Calculated results with some random noise added

| Compound | System | Method | Remark | -2/-3 level, VBM-referenced [eV] |
|---|---|---|---|---|
| monoclinic HfO2 | first-neighbour pair formed by the O vacancy and W on the Hf sublattice | approximate HSE06 | some electrons of W_Hf–v_O(-3) may be the host's own | 5.07 |